Estimated by a model fitted to DFT

* R-3m KTbS2(10-14) on P4mm BaTiO3(110): estimated r2SCAN+rVV10 separation work 0.78 J/m^2
* tetragonal InBi(001) on top of TiSi$_2$(010) (Cmcm): estimated r2SCAN+rVV10 separation work 1.28 J/m^2
* β-Mo$_2$N(100) on top of rhombohedral TlBiS$_2$(10-14): estimated r2SCAN+rVV10 (remark: this method failed a lab check: work of separation) separation work 2.03 J/m^2
* orthorhombic Pd$_2$B(110) on top of orthorhombic V$_3$B$_4$(001): estimated r2SCAN+rVV10 separation work 3.63 J/m^2